Neural-network predictions for possibly hypothetical materials (not simulated directly):

compound	symmetry	case	method	remark	result
Mg2TeS	I-42d	Te on S's site, in the growth that favours it most	ML-r2SCAN+rVV10 with HSE06 band edges	further charges may be stable	midgap formation energy 0.04 eV
MgHf2S4	#12	-	ML-DFT-HSE06	-	estimated E_g 0.00 eV
Ce2NCl3	#72	-	ML-r2SCAN+U and HSE06	-	electronic dielectric constant 3.95
Ba2P2Se6	#14	Se vacancy defect	ML-DD-RSH-CAM	further charges may be stable	ε(+/0) − E_v 0.64 eV
GdDyB2O6	#1	temperature: 300	ML-DFT-r2SCAN	-	isotopically pure average lattice thermal conductivity at 300 K (r2SCAN, BTE) 3.2 W/(m K)
Li5NiO4	#59	-	ML-r2SCAN+U	-	hole effective mass 6.0 m₀
AuNb2Se6	#12	-	ML-r2SCAN+rVV10	-	ħω_p 2.17 eV
Zn2TaN3	#36	Al dopant on a Zn site	ML-DFT-HSE06	further charges may be stable	ε(0/-) − E_v 3.43 eV
BaTi5O11	#14	Pd dopant on a Ti site	an ML model of the study of a defect (r2SCAN, against HSE06's band edges)	further charges may be stable	defect formation energy at mid-gap under the most favorable growth conditions 0.86 eV
Ta15.3P10.9Al3.2O70.5 glass	-	-	ML-DFT-r2SCAN	a learned potential made the glass	zero-frequency dielectric constant 10.2
Cs2C2O4	#55	-	ML-DFT-HSE06	-	electronic dielectric constant 2.39
bilayer YSe3	-	-	ML-r2SCAN+rVV10	this method failed a lab check	separation work 0.372 J/m²
BaReO4H	P4/mmm	-	ML-DFT-r2SCAN	-	hole effective mass 3.7 m₀
Cmce Ga(111) on P42/mnm MgF2(110)	-	-	ML-r2SCAN+rVV10 with HSE06 band edges	this method failed a lab check	n-SBH 2.46 eV
In4SnSb2Se	#15	temperature: 300 K	ML-r2SCAN+rVV10	-	phonon thermal conductivity of the isotopically pure crystal 3.03 W/(m K)
interface between Sb(0001) and anti-rutile-structured Ti2N(110)	-	-	ML-r2SCAN+rVV10	this method failed a lab check	work of interfacial separation per unit area 2.35 J/m²